* trigonal Ta$_{2}$C(0001)/tetragonal ZnSnAs$_{2}$(110): ML-r2SCAN+rVV10 (remark: this method failed a lab check) work per unit area to separate the interface into two free surfaces 3.05 J/m2
* magnesium indium titanium nitride (MgInTiN$_{3}$) (No. 4): ML-r²SCAN electron effective mass m* 0.89 mₑ
* SrLaNi2O6 (strontium lanthanum nickel oxide) (Fm-3m): ML-r²SCAN shear modulus 92 GPa
* Al$_{0.5}$Ga$_{0.5}$As$_{0.0625}$Sb$_{0.9375}$–AlAsSb (Sb content 62.5%) heterointerface, (001) orientation, at the in-plane lattice constant of GaAs: ML-HSE06+SOC (remark: this method failed a lab check) valence band discontinuity ΔE$_{v}$ (positive if higher in Al$_{0.5}$Ga$_{0.5}$As$_{0.0625}$Sb$_{0.9375}$) 0.54 eV
* a-In$_{0.82}$P$_{0.18}$O$_{1.68}$: ML-r2SCAN+rVV10 (remark: a learned potential made the glass) Young modulus 93 GPa
* Ba1 Bi2 O12 Si3 Ti1(100) surface (No. 198): ML-r²SCAN valence band maximum below the vacuum level 6.54 eV
* C6H5AgN2O2S (P21/c, no. 14): ML-HSE06 estimated band-gap energy 3.54 eV
* Cd2CoS6 (Imma): ML-r²SCAN incompressibility 68 GPa
* FrPbCl3 (P4/mbm): ML-HSE06 estimated band-gap energy 2.75 eV
* Bi3 F6 N1 S3 (No. 1), T = 300 K: ML-r²SCAN κ$_{lat}$ without phonon-isotope scattering 0.74 W/(m K)
* CdZn2Se3 (Cc): ML-r²SCAN estimated band-gap energy 1.52 eV
* WPt7 (I4/mmm), (001) surface: ML-r²SCAN vacuum work function 5.35 eV